Properties predicted by machine learning for possibly hypothetical materials (not first-principles results):

| formula | functional | remark | static dielectric constant |
|---|---|---|---|
| glassy tellurium bismuth hafnium zirconium oxide (Te0.76Bi0.18Hf0.03Zr0.03O1.91) | ML-DFT (r2SCAN) | a learned potential made the glass | 22.8 |